In place of calculations or measurements, all entries below give a machine-learned model's estimate of what the named method would yield. Some random noise has been added.

Evaluating the binding energy (positive if they attract) (between neutral defects) for the complex formed by interstitial Cr and an Y atom occupying a Zn lattice site in cubic zinc sulfide with estimated DFT-HSE06 gives about 0.45 eV.
Q: What is the estimated DFT-HSE06 binding energy of the complex for neutral pair from neutral constituents (isolated defects minus complex) for interstitial Li next to interstitial Ti in zinc-blende GaP (F-43m)? A: about 0.8 eV.
The estimated DFT-HSE06 value of the neutral-state binding energy for the Ge_W substitutional defect as a nearest neighbour of substitutional Nb on the W site in single-layer WSe2 is 0.7 eV.
Note that the estimated DFT-HSE06 pair binding energy (neutral defects, positive = bound) for a Fe–vacancy defect pair (Fe_i–Vac_O) in θ-Al2O3 (C2/m) is about 3.4 eV.
For reference, the estimated DFT-HSE06 neutral-pair binding energy (positive when the pair is more stable than its separate neutral parts) for a single B atom replacing Mo and Bi at a site normally held by S on neighbouring sites in single-layer MoS2 is 1.5 eV.
The estimated DFT-HSE06 functional places the binding energy E$_b$ (neutral pair from neutral constituents, positive if bound) for a defect pair of gold at the gallium position and a zinc monovacancy in indium gallium zinc oxide (P2/m, No. 10, atomically ordered alloy) at 0.8 eV.
Our estimated DFT-HSE06 estimate of the association energy (neutral pair from neutral constituents, positive means attraction) for the Fe_i–P_O complex in rutile (O2Ti) is about 1.5 eV.
If estimated DFT-HSE06 is used for a nearest-neighbor Pd_Cd–Ta_i pair in CdTe, the resulting binding energy (positive if they attract) (between neutral defects) is 2.40 eV.
For reference, the estimated DFT-HSE06 association energy for neutral pair from neutral constituents (positive if bound) for interstitial Ag next to interstitial H in zinc-blende GaP (F-43m) is 0.8 eV.
